Machine-learning estimates for possibly hypothetical materials.

We ran an ML model of a learned potential on amorphous Si16.4Ta8.2Mg6.8Ti2.7O65.8 and found that its mass per unit volume is 3.8 g/cm³.

We ran ML-DFT (r2SCAN) on BaRhF5 (barium rhodium fluoride) (space group No. 19) (temperature: 300) and found that its average lattice thermal conductivity κ_L at room temperature without isotope scattering (Boltzmann transport equation, r2SCAN) is 1.2 W/m-K.

When an amorphous SiO2/HfO2 gate stack with 10.9×10¹⁴ cations/cm² in its ThO_x dipole layer is calculated with ML-DFT (r2SCAN) (remark: a learned potential made the glass; this method failed a lab check; the HfO2 is largely crystalline), the ΔVt is -0.41 V.

When a Se monovacancy in Mg6Zn3Ge2Se13 (space group No. 9) (growth conditions giving the lowest defect formation energy) is calculated with ML-r²SCAN+rVV10 with HSE06 band edges (remark: further charges may be stable), the formation energy with the Fermi level at midgap is 1.9 eV.